Q: What does ML-r2SCAN+rVV10 give for MgBa5Se6 (space group C2/m) (remark: without LO-TO splitting)?
A: The highest phonon wavenumber at q = 0 (without LO–TO splitting) is 184 cm⁻¹.

Task: estimate the ML-r²SCAN result for Al3Li2B11C11 (space group R-3c) (remark: without LO-TO splitting).
Answer: highest phonon wavenumber at q = 0 (without LO–TO splitting) 1311 cm⁻¹

Q: What does ML-r²SCAN give for Sr2InIrO6 (space group P21/c) (remark: without LO-TO splitting)?
A: The highest phonon wavenumber at q = 0 (without LO–TO splitting) is 742 cm⁻¹.

Task: estimate the ML-r²SCAN result for CrCaSeO6 (space group C2) (remark: without LO-TO splitting).
Answer: highest phonon wavenumber at q = 0 (without LO–TO splitting) 740 cm⁻¹

Q: What does ML-r²SCAN give for RbGa(NH2)4 (space group Imm2) (remark: without LO-TO splitting)?
A: The highest phonon wavenumber at q = 0 (without LO–TO splitting) is 3650 cm⁻¹.

Task: estimate the ML-r²SCAN result for Al2CO (space group I-42d) (remark: without LO-TO splitting).
Answer: highest phonon wavenumber at q = 0 (without LO–TO splitting) 834 cm⁻¹

Task: estimate the ML-r²SCAN result for Pb3Hf3WO14P2 (space group P321) (remark: without LO-TO splitting).
Answer: highest phonon wavenumber at q = 0 (without LO–TO splitting) 1067 cm⁻¹

Q: What does ML-r²SCAN give for Ce3NaGeS7 (space group P6_3) (remark: without LO-TO splitting)?
A: The highest phonon wavenumber at q = 0 (without LO–TO splitting) is 404 cm⁻¹.

Q: What does ML-r2SCAN+rVV10 give for Sn2SrRb2Te4 (space group C2/m) (remark: without LO-TO splitting)?
A: The highest phonon wavenumber at q = 0 (without LO–TO splitting) is 165 cm⁻¹.

Task: estimate the ML-r²SCAN result for NpFe4P12 (space group Im-3) (remark: without LO-TO splitting).
Answer: highest phonon wavenumber at q = 0 (without LO–TO splitting) 438 cm⁻¹

Task: estimate the ML-r2SCAN+U result for Cu5Nb2F12 (space group C2/m) (remark: without LO-TO splitting).
Answer: highest phonon wavenumber at q = 0 (without LO–TO splitting) 608 cm⁻¹

Task: estimate the ML-r²SCAN result for Ga4YCaKP2O13 (space group P6_4) (remark: without LO-TO splitting).
Answer: highest phonon wavenumber at q = 0 (without LO–TO splitting) 1092 cm⁻¹

Task: estimate the ML-r2SCAN+rVV10 result for TlNbF6 (space group R-3) (remark: without LO-TO splitting).
Answer: highest phonon wavenumber at q = 0 (without LO–TO splitting) 680 cm⁻¹

Q: What does ML-r²SCAN give for Pt3Cu2O8 (space group C2/m) (remark: without LO-TO splitting)?
A: The highest phonon wavenumber at q = 0 (without LO–TO splitting) is 659 cm⁻¹.

Q: What does ML-r²SCAN give for ZrCa6Te8 (space group Fm-3m) (remark: without LO-TO splitting)?
A: The highest phonon wavenumber at q = 0 (without LO–TO splitting) is 218 cm⁻¹.

Task: estimate the ML-r²SCAN result for Pb4Zn3BaO12 (space group Im-3) (remark: without LO-TO splitting).
Answer: highest phonon wavenumber at q = 0 (without LO–TO splitting) 573 cm⁻¹